Compound  Symmetry  Case  Theory  Remark  Result
Cs2Te3  Cmc21  Bi replacing Te, at the allowed chemical potentials that minimize its formation energy  ML-r2SCAN+rVV10 with HSE06 band edges  further charges may be stable  defect formation energy with E_F halfway between the VBM and CBM 0.58 eV
platinum(IV) fluoride  Fdd2  vanadium replacing Pt, at the allowed chemical potentials that minimize its formation energy  ML-r2SCAN with HSE06 band edges  further charges may be stable  defect formation energy with E_F halfway between the VBM and CBM 0.62 eV
Bi4Se3S3  Pmc21  H interstitial defect, at the allowed chemical potentials that minimize its formation energy  ML-r2SCAN+rVV10 with HSE06 band edges  further charges may be stable  defect formation energy with E_F halfway between the VBM and CBM 0.61 eV
CdZn3Se4  P-4m2  Pm replacing Zn, at the allowed chemical potentials that minimize its formation energy  ML-r2SCAN+rVV10 with HSE06 band edges  further charges may be stable  defect formation energy with E_F halfway between the VBM and CBM 1.03 eV
AgCuHgSiSe4  I-4  Zn on Cu's site, in the growth that favours it most  ML-r2SCAN with HSE06 band edges  further charges may be stable  defect formation energy with E_F halfway between the VBM and CBM 0.10 eV
AgSr2AlTe4  I-42m  F replacing Te, at the allowed chemical potentials that minimize its formation energy  ML-r2SCAN+rVV10 with HSE06 band edges  further charges may be stable  defect formation energy with E_F halfway between the VBM and CBM 2.11 eV
strontium yttrium tantalate  P21/c  Er replacing Y, at the allowed chemical potentials that minimize its formation energy  ML-r2SCAN with HSE06 band edges  further charges may be stable  defect formation energy with E_F halfway between the VBM and CBM -0.08 eV
calcium metagermanate  C2/c  interstitial Ge, at the allowed chemical potentials that minimize its formation energy  ML-r2SCAN with HSE06 band edges  further charges may be stable  defect formation energy with E_F halfway between the VBM and CBM 1.96 eV
LaCuO2  R-3m  Cr on Cu's site, in the growth that favours it most  ML-r2SCAN with HSE06 band edges  further charges may be stable  defect formation energy with E_F halfway between the VBM and CBM 3.67 eV
In2GaVO6  P-1  N on O's site  an ML model of the study of a defect (r2SCAN+rVV10, against HSE06's band edges)  further charges may be stable  defect formation enthalpy at mid-gap E_F under the growth conditions most favourable to the defect 2.26 eV
Ba3SiO  Imma  vacancy on the Ba sublattice, at the allowed chemical potentials that minimize its formation energy  ML-r2SCAN with HSE06 band edges  further charges may be stable  defect formation energy with E_F halfway between the VBM and CBM 1.13 eV
Re2SeS3  P-1  vacancy on the Se sublattice, at the allowed chemical potentials that minimize its formation energy  ML-r2SCAN with HSE06 band edges  further charges may be stable  defect formation energy with E_F halfway between the VBM and CBM 1.75 eV